Learned estimates of DFT results for possibly hypothetical materials (not simulated directly).

ML-r2SCAN+rVV10 with HSE06 band edges predicts that a Nb (110)/MgF2 (100) stack has a barrier height ΦBn of 2.48 eV.

ML-r2SCAN+rVV10 with HSE06 band edges predicts that a Mg (0001)/LiTaO3 (11−20) stack has a barrier height ΦBn of 0.61 eV.

ML-r2SCAN+rVV10 with HSE06 band edges gives a NiAl (110)/Ta2O5 (100) stack a barrier height ΦBn of 0.64 eV.

ML-r2SCAN+rVV10 with HSE06 band edges predicts that Al3Sc(111) on Li3PO4(010) (lithiophosphate structure) has a barrier height ΦBn of 3.66 eV.

ML-r2SCAN+rVV10 with HSE06 band edges predicts that Cu(111) on MgO(110) (rock salt structure) has a barrier height ΦBn of 3.15 eV.

ML-r2SCAN+rVV10 with HSE06 band edges predicts that a Sn (100)/CaF2 (110) stack has a barrier height ΦBn of 4.35 eV.

ML-r2SCAN+rVV10 with HSE06 band edges gives a Zn (0001)/SrSnO3 (001) stack a barrier height ΦBn of 0.20 eV.

ML-r2SCAN+rVV10 with HSE06 band edges gives a K (110)/anatase-structured TiO2 (101) stack a barrier height ΦBn of -0.04 eV.

ML-r2SCAN+rVV10 with HSE06 band edges predicts that a Re (0001)/BeO (10−10) stack has a barrier height ΦBn of 5.35 eV.

ML-r2SCAN+rVV10 with HSE06 band edges gives a TiAl (101)/baddeleyite-structured HfO2 (001) stack a barrier height ΦBn of 1.30 eV.

ML-r2SCAN+rVV10 with HSE06 band edges gives an In (101)/Ca-terminated CaSnO3 (010) stack a barrier height ΦBn of 0.37 eV.

ML-r2SCAN+rVV10 with HSE06 band edges gives a NiAl (110)/LiTaO3 (10−10) stack a barrier height ΦBn of 1.10 eV.

ML-r2SCAN+rVV10 with HSE06 band edges predicts that an Al3Sc (111)/YF3 (111) stack has a barrier height ΦBn of 3.38 eV.

ML-r2SCAN+rVV10 with HSE06 band edges gives a Co (0001)/rutile-structured TiO2 (101) stack a barrier height ΦBn of 0.54 eV.

ML-r2SCAN+rVV10 with HSE06 band edges gives In(101) on Ti-ended CaTiO3(010) (orthorhombic perovskite structure) a barrier height ΦBn of 0.26 eV.

ML-r2SCAN+rVV10 with HSE06 band edges predicts that a Ni (111)/BAs (110) stack has a barrier height ΦBn of 1.48 eV.

ML-r2SCAN+rVV10 with HSE06 band edges predicts that a Pt3Sn (111)/corundum-structured Ga2O3 (01−12) stack has a barrier height ΦBn of 1.66 eV.

ML-r2SCAN+rVV10 with HSE06 band edges predicts that Os(0001) on PbF2(111) (fluorite structure) has a barrier height ΦBn of 2.59 eV.

ML-r2SCAN+rVV10 with HSE06 band edges predicts that Ru(0001) on CaO(110) (rock salt structure) has a barrier height ΦBn of 2.23 eV.

ML-r2SCAN+rVV10 with HSE06 band edges predicts that a CoAl (110)/Bi2O3 (010) stack has a barrier height ΦBn of 1.15 eV.

ML-r2SCAN+rVV10 with HSE06 band edges predicts that a W (110)/MgF2 (110) stack has a barrier height ΦBn of 2.86 eV.

ML-r2SCAN+rVV10 with HSE06 band edges gives a Pd (001)/K-terminated KMgF3 (001) stack a barrier height ΦBn of 5.69 eV.

ML-r2SCAN+rVV10 with HSE06 band edges predicts that an Al3Sc (111)/rutile-structured GeO2 (110) stack has a barrier height ΦBn of 0.42 eV.

ML-r2SCAN+rVV10 with HSE06 band edges gives a Ce (111)/tetragonal zirconia-structured ZrO2 (101) stack a barrier height ΦBn of 1.03 eV.